Estimates from a network trained on simulations for real and hypothetical materials (not calculations).

Fe2GeTe4 in Pnma / ML-r²SCAN+rVV10 / largest atomic magnetic moment 3.26 μB
Cr2Tl3Br9 in C2, no. 5 / ML-HSE06 / estimated Eg^dir 1.80 eV
C2H13NO12Se2W in P-1, no. 2 / ML-r²SCAN+rVV10 shifted to the HSE06 gap / RI at 589 nm (along c) 1.77
CaCoO3 in C2/c / ML-r²SCAN+U / energy of the next same-spin conduction band above the lowest conduction band 0.01 eV
ordered CoGe0.25Si1.75 in I212121, no. 24 / ML-r2SCAN / average phonon frequency ⟨ω⟩ 285 cm⁻¹
CeAlTl in P63/mmc / ML-r2SCAN / logarithmic volume derivative of the magnetic moment 0.28
Ti3Sc6As2Se in C2/m, no. 12 / ML-r2SCAN / bulk resistivity times mean free path along the axis where the product is largest 72 ×10⁻¹⁶ Ω m²
LaGd3B4O12(12-32) surface in R32, no. 155, from the bulk band edges / ML-r2SCAN / conduction band minimum below the vacuum level 1.58 eV
SrZnTlAs2O10 in P-1, no. 2 / ML-r²SCAN+U / lattice vibrational free energy at 100 K 62.3 meV atom⁻¹
La3Pd8Ag in R3m / ML-r2SCAN / Debye temperature 231 K
Rh2Ni3La in Cmmm, no. 65 / ML-r2SCAN / ε2^inter(1.25 eV) 43.7
Mg23Ba2Si3 in P21/m, no. 11 / ML-r2SCAN / density of states at the Fermi level 0.346 per eV per atom